# A fitted model's guesses for known or invented materials (not first-principles results)

P42/mnm SnO2(101) on Pnma Nd2S3(101) was studied in ML-r2SCAN+rVV10 with HSE06 band edges (remark: 4f levels left out), where its E$_{v}$(SnO$_{2}$) - E$_{v}$(Nd$_{2}$S$_{3}$) equals -2.29 eV. Fm$\bar{3}$m KF(100) grown on F$\bar{4}$3m GaP(100) was studied in ML-r2SCAN+rVV10 with HSE06 band edges, where its E$_{v}$(KF) - E$_{v}$(GaP) equals -5.04 eV. Within ML-r2SCAN+rVV10 with HSE06 band edges, Fd$\bar{3}$m Si(110) grown on P6$_{3}$22 CaTa$_{4}$O$_{11}$(11$\bar{2}$0) is found to have an E$_{v}$(Si) - E$_{v}$(CaTa$_{4}$O$_{11}$) of 3.54 eV. R$\bar{3}$c CaCO$_{3}$(10$\bar{1}$4) grown on P6$_{3}$/mmc MoTe$_{2}$(0001) was studied in ML-r2SCAN+rVV10 with HSE06 band edges, where its E$_{v}$(CaCO$_{3}$) - E$_{v}$(MoTe$_{2}$) equals -2.32 eV. Within ML-r2SCAN+rVV10 with HSE06 band edges, P3m1 CuScS2(11-20) on F-43m VFeSb(110) is found to have an E$_{v}$(CuScS$_{2}$) - E$_{v}$(VFeSb) of -0.39 eV. R$\bar{3}$m Al$_{4}$C$_{3}$(0001) grown on P4$_{2}$/mnm TiO$_{2}$(100) was studied in ML-r2SCAN+rVV10 with HSE06 band edges, where its E$_{v}$(Al$_{4}$C$_{3}$) - E$_{v}$(TiO$_{2}$) equals 2.60 eV. Within ML-r2SCAN+rVV10 with HSE06 band edges, Pbam PbZrO3(001) on Fm-3m Li2Se(110) is found to have an E$_{v}$(PbZrO$_{3}$) - E$_{v}$(Li$_{2}$Se) of -1.33 eV. Pm$\bar{3}$m ScF$_{3}$(110) grown on Pcca BiGaO$_{3}$(010), lattice match 4 was studied in ML-r2SCAN+rVV10 with HSE06 band edges, where its E$_{v}$(ScF$_{3}$) - E$_{v}$(BiGaO$_{3}$) equals -5.02 eV.